Estimated by a model fitted to DFT

surrogate HSE06 predicts that the W-on-Zr substitution directly beside one Y atom in place of a host Zr atom in HfZrO4 [Pc] (an ordered alloy) (remark: shallow levels aren't counted) has a ε(+1/0) − E_V of 3.29 eV.
surrogate HSE06 predicts that H in interstitial configuration, q = -1 in InGaZnO4 (ordered crystalline) has a migration enthalpy of 1.04 eV.
surrogate r2SCAN gives migration of interstitial Re in C [Fd-3m] (diamond-cubic, charge 0) a migration barrier of 3.33 eV.
surrogate HSE06 gives the La_Si-Mn_Si complex in HfSiO4 [I41/amd] (remark: shallow levels aren't counted) a ε(+1/0) − E_V of 1.28 eV.
ML-predicted HSE06 gives the 1NN complex of one Al atom in place of a host Ti atom with the Zn-on-Ti substitution in anatase (TiO2) a binding energy for E_F pinned at the host's own trapped hole's level of 0.66 eV.
ML-estimated HSE06 gives Br on O's site next to Hf on Al's site in theta-Al2O3 [C2/m] a binding energy for all-neutral constituents of 1.98 eV.
ML-predicted HSE06 predicts that interstitial O directly beside the O_Ge substitutional defect in diamond-cubic Ge [Fd-3m] has a binding energy evaluated at the valence band's top of 0.95 eV.
surrogate HSE06 gives a Ga_O substitution paired with a H interstitial in fluorite CeO2 (remark: shallow levels aren't counted) a transition level below conduction band (+1/0) of 1.26 eV.
ML-estimated HSE06 predicts that interstitial N beside substitutional Be on the Zn sublattice in wurtzite ZnO [P63mc] (remark: shallow levels aren't counted) has a ε(+2/+1) above the valence band maximum of 0.69 eV.
ML-HSE06 gives a nearest-neighbor pair of an extra, interstitial copper atom and a tin atom occupying a gallium site in wurtzite GaN (remark: shallow levels aren't counted) a transition level for +2/0 relative to the VBM of 2.52 eV.
ML-estimated HSE06 gives As on Si's site next to Li on Si's site in β-Si3N4 [P63/m] (remark: shallow levels aren't counted) a transition level above valence band (-2/-4) of 5.04 eV.
surrogate HSE06 gives a complex of a Mo atom occupying a Hf site and substitutional Te on the O sublattice in polar orthorhombic HfO2 [Pca21] a binding energy of the +6 complex of -0.89 eV.
ML-estimated HSE06 predicts that the nearest-neighbour configuration of one Mn atom in an interstitial position and the Be_i defect in hexagonal La2O3 [P-3m1] has a binding energy in the neutral charge state of 0.43 eV.
ML-estimated r2SCAN predicts that interstitial Ta carrying total charge +2 in ZnS (zinc-blende) has a diffusion barrier of 1.22 eV.
ML-HSE06 predicts that a vacancy of Zr next to interstitial N in m-ZrO2 has a binding energy (positive if they attract) (between neutral defects) of 4.62 eV.
ML-estimated HSE06 gives I substituting for O paired with K substituting for La in rhombohedral LaAlO3 a fixed-charge binding energy for I_O(+3) + K_La(0) → I_O–K_La(+3) of 1.17 eV.
ML-HSE06 gives the C_S substitutional defect next to the Mg_Mo substitutional defect in molybdenite (MoS2) [P63/mmc] a defect-pair binding energy for C_S(0) + Mg_Mo(-1) → C_S–Mg_Mo(-1) of 0.94 eV.
surrogate HSE06 gives yttrium on the gallium site beside lithium substituting for gallium in β-Ga2O3 [C2/m] a binding energy (positive if they attract) (Fermi level at the conduction band's bottom) of 0.2 eV.
ML-predicted r2SCAN gives interstitial Mo atoms with charge +3 in WSe2 (bulk 2H) a migration barrier of 1.57 eV.
estimated HSE06 predicts that a nearest-neighbor pair of Sb at a Ga site and Al in place of one Ga atom in zinc-blende GaP (remark: shallow levels aren't counted) has a +2/0 level relative to the VBM of 1.26 eV.
ML-estimated HSE06 gives Bi in place of one Ge atom next to Co substituting for Si in SiGe, ordered as zinc blende (the real alloy is random) (remark: shallow levels aren't counted) a position of the +1/0 level above the VBM of 0.11 eV.
surrogate HSE06 predicts that Li on Al's site next to interstitial N in wurtzite AlN (remark: shallow levels aren't counted) has a ε(-2/-3) measured down from the conduction band edge of 1.25 eV.
ML-estimated HSE06 predicts that the first-neighbour pair formed by Sb occupying one In site and P on the In sublattice in zinc-blende InP has a binding energy for E_F pinned at mid-gap of -0.18 eV.
estimated HSE06 predicts that a complex of a single Cd atom replacing Y and F on the O sublattice at nearest-neighbour separation in cubic Y2O3 [Ia-3] has an association energy for Cd_Y(0) + F_O(+1) → Cd_Y–F_O(+1) of 0.4 eV.